K$_{6}$TeCl$_{4}$ (#63) by ML-r2SCAN+rVV10 and r2SCAN -> highest polar longitudinal frequency 219 cm-1
Mn8AlSi15O40 (R-3) by ML-r2SCAN+U and HSE06 -> highest polar longitudinal frequency 1148 cm-1
MgNiTi2O6 (P3) by ML-r2SCAN+U and HSE06 -> highest polar longitudinal frequency 797 cm-1
W3ZrSe8 (P-6m2) by ML-r2SCAN and r2SCAN+rVV10 -> highest polar longitudinal frequency 319 cm-1
Ba2Zr2TiO8 (Cm) by ML-DFT-r2SCAN -> highest polar longitudinal frequency 784 cm-1
BeGaAsS (#156) by ML-r2SCAN and r2SCAN+rVV10 -> highest polar longitudinal frequency 598 cm-1
Nb$_{2}$Sr$_{4}$O$_{9}$ (#165) by ML-DFT-r2SCAN -> highest polar longitudinal frequency 738 cm-1
TaYO$_{4}$ (#30) by ML-DFT-r2SCAN -> highest polar longitudinal frequency 828 cm-1
SrIrO$_{4}$Sb (#157) by ML-r2SCAN+U and HSE06 -> highest polar longitudinal frequency 727 cm-1
K$_{2}$ThAs$_{2}$O$_{8}$ (#141) by ML-DFT-r2SCAN -> highest polar longitudinal frequency 924 cm-1
CrMnSbO$_{6}$ (#102) by ML-r2SCAN+U and HSE06 -> highest polar longitudinal frequency 810 cm-1
ZnBAlTeSe$_{3}$ (#15) by ML-r2SCAN and r2SCAN+rVV10 -> highest polar longitudinal frequency 629 cm-1
In$_{2}$CrAgS$_{4}$ (#82) by ML-DFT-r2SCAN -> highest polar longitudinal frequency 354 cm-1
SrAs$_{2}$O$_{6}$ (#141) by ML-DFT-r2SCAN -> highest polar longitudinal frequency 847 cm-1
CuBaO$_{2}$ (#63) by ML-DFT-r2SCAN -> highest polar longitudinal frequency 598 cm-1
Sn2(PO4)Cl (Ama2) by ML-DFT-r2SCAN -> highest polar longitudinal frequency 1136 cm-1
Ba3B8Te6S18O3 (C2) by ML-r2SCAN and r2SCAN+rVV10 -> highest polar longitudinal frequency 1171 cm-1
CuZr2O5 (Cmmm) by ML-DFT-r2SCAN -> highest polar longitudinal frequency 773 cm-1
Sr$_{2}$SiO$_{4}$ (#70) by ML-DFT-r2SCAN -> highest polar longitudinal frequency 970 cm-1
CsPrSe2 (R-3m) by ML-r2SCAN and r2SCAN+rVV10 -> highest polar longitudinal frequency 193 cm-1
MoBiYO$_{6}$ (#163) by ML-PBEsol+U -> highest polar longitudinal frequency 693 cm-1
SiAuF$_{6}$ (#2) by ML-r2SCAN and HSE06 -> highest polar longitudinal frequency 893 cm-1
W$_{3}$Cu$_{2}$Zr$_{3}$S$_{6}$O$_{26}$ (#150) by ML-r2SCAN+U and HSE06 -> highest polar longitudinal frequency 1183 cm-1
OsBiS (#14) by ML-DFT-r2SCAN -> highest polar longitudinal frequency 383 cm-1
Al$_{7}$ScY$_{8}$O$_{24}$ (#2) by ML-DFT-r2SCAN -> highest polar longitudinal frequency 780 cm-1
GaGe8As (Imm2) by ML-r2SCAN+rVV10 and r2SCAN -> highest polar longitudinal frequency 300 cm-1
TiZrPb$_{2}$O$_{6}$ (#38) by ML-DFT-r2SCAN -> highest polar longitudinal frequency 794 cm-1
Pb$_{2}$MnMgCa$_{2}$O$_{8}$ (#107) by ML-r2SCAN+U and HSE06 -> highest polar longitudinal frequency 663 cm-1
ordered CuTe0.5Se0.5S (Cc) by ML-r2SCAN+rVV10 and r2SCAN -> highest polar longitudinal frequency 349 cm-1
Sr$_{3}$BaAs$_{4}$F$_{28}$ (#2) by ML-DFT-r2SCAN -> highest polar longitudinal frequency 748 cm-1
InAsO$_{4}$ (#12) by ML-DFT-r2SCAN -> highest polar longitudinal frequency 937 cm-1
Mo$_{3}$Ni$_{3}$Fe$_{2}$Nb$_{4}$Ba$_{9}$O$_{33}$ (#25) by ML-r2SCAN+U and PBEsol+U -> highest polar longitudinal frequency 855 cm-1